# Learned estimates of DFT results for materials that may not exist (not simulated directly)

Cu₂BaO₂ (space group I4₁/amd, #141), S_O center
functional: ML-r2SCAN with HSE06 band edges
remark: further charges may be stable
transition level below conduction band (0/-1): 0.01 eV

VAlY₂O₈ (space group Pm, #6)
functional: ML-r2SCAN+U
vibrational free energy (298 K): 48 meV/atom

CaY₅Sb₃ (space group P6₃/mcm, #193)
functional: ML-r²SCAN
daylight through a 10 nm film: 44.5 %

CrAl₂Be₈Mg₂N₁₀ (space group P1̄, #2)
functional: ML-r2SCAN + SOC
valence spin splitting: 0.00 meV